Machine-learning estimates, not calculations

ML-predicted HSE06 run on 4H-SiC, Be_Si substitutional defect paired with I substituting for C at nearest-neighbour distance finished: pair binding energy at total charge +1 = 4.4 eV
surrogate HSE06 run on monoclinic HfO2, complex of an extra, interstitial H atom and a K atom at an interstitial site finished: binding energy (positive if they attract) (Fermi level at the conduction band's bottom) = 0.23 eV